| compound | symmetry | system | functional | remark | result |
|---|---|---|---|---|---|
| a-TiN (atomic ratio Ti:N = 72:28, 2.700 g/cc) | - | - | ML-r2SCAN with HSE06's shift | a learned potential made the glass; this method failed a lab check | index of refraction (n) for 633 nm light 2.640 |
| FrFePO₄ | #15 | temp. 300 K | ML-r2SCAN | - | median heat-carrier MFP 3.63 nm |
| ErFe₄Sb₈ | #139 | - | ML-r2SCAN | - | stiffness coefficient c11 146 GPa |
| InGa9Al2 | P4/mmm | - | ML-r2SCAN | - | reflectance at 550 nm 91.7 % |